Values estimated by a neural network for known or invented materials.

ML-r2SCAN run on SiSe (P2221) finished: εs = 10.0
ML-r2SCAN+rVV10 and HSE06 run on CoBiCsS3 (Cmcm) finished: εs = 21.5
ML-r2SCAN+U and HSE06 run on Fe3In3Mn2TaLi9O18 (P-1) finished: εs = 20.1
ML-r2SCAN and r2SCAN+rVV10 run on Au3PtCs9Cl7 (P-1) finished: εs = 6.8
ML-r2SCAN run on indium(III) arsenate (InAsO4) (P2/c) finished: εs = 13.0
ML-r2SCAN and r2SCAN+rVV10 run on bismuth disulfide (BiS2) (C2/m) finished: εs = 48.6
ML-r2SCAN run on Rb4Mn3Fe3S8 (Fmmm) finished: εs = 9.8
ML-r2SCAN+U run on arsenic(V) oxide (As2O5) (Cc) finished: εs = 9.3
ML-r2SCAN run on BiYF6 (Fm-3m) finished: εs = 8.1
ML-r2SCAN+U, with HSE06's ε∞ run on ZnBa3O4 (P4/mmm) finished: εs = 38.7
ML-r2SCAN run on In2ScYF12 (Cm) finished: εs = 6.7
ML-r2SCAN run on KNaAmTaO5 (P4/nmm) finished: εs = 12.4
ML-r2SCAN run on Pb6SiO8 (P63mc) finished: εs = 16.0
ML-r2SCANh run on In4ZnMgSi2N8 (P-4) finished: εs = 10.2
ML-r2SCAN run on Sr2PdH4 (Pnma) finished: εs = 14.6
ML-r2SCAN run on BaY2P4O14 (P-1) finished: εs = 8.5